Neural-network predictions for materials that may not exist:

amorphous silicon scandium aluminum oxynitride (Si0.59Sc0.33Al0.08O1.373N0.281) / an ML model of a learned potential / density ρ: 2.88 g/cm3
amorphous silicon yttrium tantalum oxynitride (Si0.6Y0.33Ta0.07O1.225N0.43) / an ML model of a learned potential / density ρ: 4.00 g/cm3
amorphous gallium yttrium oxide (Y/(Ga+Y) = 0.13) / an ML model of a learned potential / density ρ: 4.40 g/cm3
amorphous silicon magnesium oxynitride (Si0.59Mg0.41O1.098N0.328) / an ML model of a learned potential / density ρ: 2.70 g/cm3
amorphous magnesium silicon oxynitride (Mg0.56Si0.44O1.314N0.084) / an ML model of a learned potential / density ρ: 2.72 g/cm3
amorphous La73Si27 oxide / an ML model of a learned potential / density ρ: 5.41 g/cm3
a-As0.64Te0.36 / an ML model of a learned potential / density ρ: 5.16 g/cm3
a-Si0.59Ti0.26La0.15Ox / an ML model of a learned potential / density ρ: 3.25 g/cm3
a-Si0.83Y0.17Ox / an ML model of a learned potential / density ρ: 2.64 g/cm3
a-Si0.67Mg0.2Ti0.13Ox / an ML model of a learned potential / density ρ: 2.45 g/cm3
amorphous Mg59Al21Si20 oxide / an ML model of a learned potential / density ρ: 2.81 g/cm3
a-S0.56As0.36Si0.08 / an ML model of a learned potential / density ρ: 2.74 g/cm3
a-Se0.7S0.18As0.12 / an ML model of a learned potential / density ρ: 3.75 g/cm3
amorphous Sn10Si25Se65 / an ML model of a learned potential / density ρ: 3.64 g/cm3
amorphous Si60Ta30Al10 oxynitride with 24% N / an ML model of a learned potential / density ρ: 4.15 g/cm3
a-Al0.49Si0.36Sr0.15Ox / an ML model of a learned potential / density ρ: 2.87 g/cm3
amorphous scandium aluminum oxynitride (Sc0.82Al0.18O0.83N0.447) / an ML model of a learned potential / density ρ: 3.80 g/cm3
amorphous silicon tantalum oxynitride (Si0.93Ta0.07O1.557N0.319) / an ML model of a learned potential / density ρ: 2.78 g/cm3
amorphous Ge16Si9Se60Te15 / an ML model of a learned potential / density ρ: 3.99 g/cm3
amorphous silicon strontium oxynitride (Si0.73Sr0.27O1.39N0.226) / an ML model of a learned potential / density ρ: 3.04 g/cm3
amorphous Si54Sc46 oxynitride with 38% N / an ML model of a learned potential / density ρ: 3.23 g/cm3
amorphous Sb24Se49Te27 / an ML model of a learned potential / density ρ: 5.34 g/cm3
amorphous La54Al41Ti5 oxide / an ML model of a learned potential / density ρ: 4.96 g/cm3
a-Te0.4Se0.32Sb0.28 / an ML model of a learned potential / density ρ: 5.62 g/cm3